The (110) surface of CuPtIrHf (#47) was studied in ML-r2SCAN meta-GGA, where its work function equals 4.47 eV.

The (100) surface of Mo2InNaO8 (#82) was studied in ML-r2SCAN meta-GGA, where its ionization potential equals 7.99 eV.

TaFeScCaO6 (#7) was studied in ML-HSE06 hybrid DFT, where its electronic permittivity equals 4.33.

AgSiTe2 (#2) was studied in ML-r2SCAN+rVV10, where its estimated band gap equals 0.92 eV.

Substitutional chromium on the antimony site (Cr_Sb) in Sb4Te3S3 (#26) was studied in an ML model of the study of a defect (r2SCAN+rVV10, against HSE06's band edges) (remark: further charges may be stable), where its defect's formation energy in mid-gap, under the growth that favours it equals 0.88 eV.

Within ML-r2SCAN meta-GGA, an isolated Nb solute atom in body-centered cubic Ta is found to have a heat of solution from its element of 0.06 eV.

The (010) surface of MgBYSnN4 (Pc) was studied in ML-r2SCAN meta-GGA, where its surface energy equals 1.28 J/m2.

Within ML-r2SCAN+rVV10 with HSE06 band edges, ML MoS2 on a Td-WTe2 electrode (remark: this method failed a lab check) is found to have an electron barrier of 0.52 eV.

Within ML-r2SCAN meta-GGA, Ti9Co3MgN14 (#146) is found to have a bulk modulus of 244 GPa.

Within ML-GGA-PBEsol, W4Ru2NiSc9C8 (#38) is found to have a resistivity at 300 K of 67 μΩ cm.

Within ML-r2SCAN meta-GGA, Cr2Ru5Rh (Amm2) is found to have a shear modulus of 149 GPa.

The (100) surface of BiNaSe2 (#227) was studied in ML-r2SCAN+rVV10, where its ionization potential equals 5.05 eV.

the PbSn0.75Ti0.25O3/KTaO3 interface (substrate: LSAT(001)) was studied in an ML model of a dielectric-dependent hybrid+SOC (remark: this method failed a lab check), where its electron barrier from the first layer into the second equals -0.40 eV.

AlGeSbO6 (#102) was studied in ML-r2SCAN meta-GGA, where its electronic permittivity equals 3.80.

Within ML-HSE06 hybrid DFT, Ti2PtBa4O10 (#64) is found to have an estimated band gap of 3.67 eV.

W3MgCa3 (#47) was studied in ML-r2SCAN meta-GGA, where its formation energy equals 0.20 eV/atom.

Within ML-HSE06+SOC, the Si/Si0.625Ru0.375 interface (substrate: Ge0.9Sn0.1(110)) (remark: this method failed a lab check) is found to have an electron barrier from the first layer into the second of 0.25 eV.

Within ML-r2SCAN+rVV10, MnZrY2Te3Se3 (#5) is found to have an estimated band gap of 0.80 eV.

The (010) surface of EuIr2O6 (Pnma) was studied in ML-r2SCAN meta-GGA, where its work function equals 5.34 eV.

Within ML-r2SCAN meta-GGA, alpha-AlBaF5 is found to have a bulk modulus of 57 GPa.

In4Mg3Ba2 (#64) was studied in ML-r2SCAN meta-GGA, where its mean linear thermal expansion at 300 K equals 20.0 ppm/K.

Hydrogen at an interstitial site (H_i) in Sc3YO6 (#206) (in the growth that favours it most) was studied in ML-r2SCAN with HSE06 band edges (remark: further charges may be stable), where its formation energy with Fermi level in mid gap equals 0.92 eV.

The (011) surface of ThSiS4 (#20) was studied in an ML model of the study of adsorption in HSE06 (starting from r2SCAN+rVV10's structures), where its adsorption energy of CO by HSE06 equals -0.45 eV.

NbCaSr2O6 (#156) was studied in ML-r2SCAN meta-GGA (remark: without LO-TO splitting), where its highest zone-center phonon equals 768 cm-1.